Machine-learning estimates:

Calculations on Hg0.4375Cd0.5625S/Al0.6875Ga0.3125As0.6875Sb0.3125 on GaAs(001) with ML-HSE06+SOC (remark: this method failed a lab check) yield an electron barrier from the first layer into the second of 1.26 eV.

Calculations on the MgS1−xSex (x = 0.0625)/Al0.8125Ga0.1875As0.625Sb0.375 heterojunction, pseudomorphic on ZnSe(110) with ML-HSE06+SOC (remark: this method failed a lab check) yield an electron barrier from the first layer into the second of -0.26 eV.

Calculations on CdTe/Zn0.0625Cd0.5625Mg0.375Te on CdTe(001) with ML-HSE06+SOC (remark: this method failed a lab check) yield an electron barrier from the first layer into the second of 0.36 eV.

With ML-HSE06+SOC, we obtain for the In0.8125Al0.1875As0.1875P0.8125/Zn0.5625Cd0.3125Mg0.125Se heterojunction, pseudomorphic on AlAs(001) (remark: this method failed a lab check) an electron barrier from the first layer into the second of -0.14 eV.

Calculations on the GaSb/GaAs1−xSbx (x = 0.125) heterojunction, pseudomorphic on InP(001) with ML-HSE06+SOC (remark: this method failed a lab check) yield an electron barrier from the first layer into the second of -0.67 eV.

Calculations on Hg0.375Cd0.625Te/Hg0.4375Cd0.5625S0.375Te0.625 on CdTe(001) with ML-HSE06+SOC (remark: this method failed a lab check) yield an electron barrier from the first layer into the second of -0.29 eV.

With ML-HSE06+SOC, we obtain for In0.4375Al0.5625As0.625Sb0.375/In0.8125Al0.1875P on GaSb(001) (remark: this method failed a lab check) an electron barrier from the first layer into the second of -0.19 eV.

With ML-HSE06+SOC, we obtain for the In0.5Al0.25Ga0.25As/In0.1875Ga0.8125As0.625P0.375 heterojunction, pseudomorphic on GaAs(001) (remark: this method failed a lab check) an electron barrier from the first layer into the second of 0.16 eV.

With ML-HSE06+SOC, we obtain for In0.3125Ga0.6875As0.5P0.5/GaAs0.5625P0.4375 on GaAs(001) (remark: this method failed a lab check) an electron barrier from the first layer into the second of 0.26 eV.

With ML-HSE06+SOC, we obtain for the ZnxCd1−xSe (x = 0.375)/InxGa1−xAs (x = 0.375) heterojunction, pseudomorphic on InP(001) (remark: this method failed a lab check) an electron barrier from the first layer into the second of -0.16 eV.

With ML-HSE06+SOC, we obtain for the Si0.75Ge0.125Sn0.125/ZnxMg1−xSe (x = 0.9375) heterojunction, pseudomorphic on Zn0.75Cd0.25Se(001) (remark: this method failed a lab check) an electron barrier from the first layer into the second of 0.30 eV.

Calculations on the GaAs/In0.1875Ga0.8125As0.75Sb0.25 heterojunction, pseudomorphic on InP(001) with ML-HSE06+SOC (remark: this method failed a lab check) yield an electron barrier from the first layer into the second of -0.04 eV.

Calculations on the InxGa1−xAs (x = 0.875)/InxAl1−xAs (x = 0.3125) heterojunction, pseudomorphic on InP(001) with ML-HSE06+SOC (remark: this method failed a lab check) yield an electron barrier from the first layer into the second of 0.95 eV.

Calculations on the Si1−xGex (x = 0.4375)/Ge1−xSnx (x = 0.0625) heterojunction, pseudomorphic on Ge(110) with ML-HSE06+SOC (remark: this method failed a lab check) yield an electron barrier from the first layer into the second of 0.10 eV.

With ML-HSE06+SOC, we obtain for the GaSb/Hg0.1875Cd0.8125Se0.25Te0.75 heterojunction, pseudomorphic on CdTe(001) (remark: this method failed a lab check) an electron barrier from the first layer into the second of -0.05 eV.

Calculations on the AlxGa1−xN (x = 0.1875)/InxGa1−xN (x = 0.375) heterojunction, pseudomorphic on GaN(0001) with ML-HSE06+SOC (remark: this method failed a lab check) yield an electron barrier from the first layer into the second of -1.17 eV.